Neural-network predictions (not simulated directly)

With ML-r²SCAN with HSE06 band edges, we obtain for Zn on Ga's site in GaAlN2 (space group I-42d) (in the growth that favours it most) (remark: further charges may be stable) a formation energy (E<sub>F</sub> = E<sub>g</sub>/2) of 1.34 eV. Calculations on the P2<sub>1</sub>3 CoSi (100)/I4/mmm BaO<sub>2</sub> (001) interface with ML-r²SCAN+rVV10 with HSE06 band edges (remark: this method failed a lab check) yield a φ<sub>Bn</sub> of 2.39 eV.